Machine-learning estimates, not calculations

| crystal | case | theory | remark | transition level ε(+1/0) measured from the VBM [eV] |
|---|---|---|---|---|
| β-gallium(III) oxide | hafnium at the gallium position paired with strontium at the gallium position | estimated HSE | shallow levels aren't counted | 0.61 |